Estimates, from a fitted model

# ML-estimated mean atomic volume [Å³]; ML-estimated polycrystalline bulk modulus [GPa]; ML-estimated Debye characteristic temperature [K]
TlHfAgSe3: 24.9 40.0 159
calcium samarium niobium oxide Ca2SmNbO6 (P21/c, No. 14): 13.38 140 486
CsTe3POs: 33.7 17.6 129
LiCaFeCF10: 12.89 34.5 334
Ca3GdV2O9 (P63/mmc): 14.01 97 439
NaBeCo: 16.44 41.7 326
AgBi2ClO3: 18.54 38.3 180
K2NaSe2O14: 16.02 18.7 240
NiH4C6SeN2Cl2 (Pmma, No. 51): 13.68 15.4 252
KGa4Hg12BiSe20: 27.2 33.4 147
gallium iron phosphide Ga0.23Fe0.77P: 13.08 148 545
cesium calcium sulfide CsCaS2: 31.2 31.4 224
KBe4Cl3O9 (P2/c): 14.28 25.9 340
iron scandium fluoride FeScF6: 14.38 16.3 381
Na2Te2Sb2O: 28.1 22.7 159
Cr3C9S22: 23.6 10.9 209
calcium indium germanide CaInGe: 24.9 47.9 238
CdPd2.95Ge0.05O4: 11.80 199 350
neodymium zirconium tungsten oxide Nd2Zr3W9O36: 16.08 80 325
BAlH5Br6NO5: 17.94 13.3 187
FeBH5C8SO2: 12.90 16.1 290
Al1.3In0.7Ru intermetallic: 15.47 153 419
BaMgSiS4 (Fdd2, No. 43): 24.6 37.6 271
BaSnPd: 28.2 53 190
B11H7: 9.00 27.6 585
cobalt nickel selenide Co0.8Ni0.2Se: 16.45 76 262
lithium copper fluoride Li2CuF4: 10.25 55 456
DyGe2Ru2: 17.44 134 295
potassium sodium fluoride KNaF4: 14.82 24.5 264
K2Al8O13: 12.52 94 584
FeH6BrF2: 11.66 13.9 233
Sm2As4Se4O21: 14.11 55 339